Estimated by a model fitted to DFT

## monoclinic HfO2, Mg_Hf-Re_Hf pair
ML-HSE06 results
remark: shallow levels aren't counted
-3/-4 ionization level above the VBM: 5.62 eV

## Hf0.5Zr0.5O2 in hafnia's polar orthorhombic form, with Hf and Zr in alternate (001) planes, B on Zr's site next to La on Zr's site
ML-estimated HSE06 results
remark: shallow levels aren't counted
thermodynamic charge transition level (0/-2) from the valence band: 1.46 eV

## sinoite (Si2N2O), Sn_Si-Li_i complex
ML-predicted HSE06 results
pair binding energy (Sn_Si(-2) + Li_i(-1) → Sn_Si–Li_i(-3)): -0.04 eV

## wurtzite GaN, O occupying one N site and one N atom in place of a host Ga atom on neighbouring sites
surrogate HSE06 results
binding energy at E_F = mid-gap: 1.05 eV

## wurtzite AlN, Cd on Al's site next to S on N's site
ML-predicted HSE06 results
E_B (neutral): 5.15 eV

## sphalerite (ZnS), F replacing a S atom next to an extra, interstitial F atom
estimated HSE06 results
binding energy of the neutral pair: 3.95 eV

## 2H-WSe2, Ca-on-W substitution and Zn occupying one W site side by side
ML-HSE06 results
neutral-state association energy: 1.46 eV

## TaC (Fm-3m), Cu_C–V_C complex, rock-salt
estimated r2SCAN results
kinetic barrier to long-range diffusion: 4.11 eV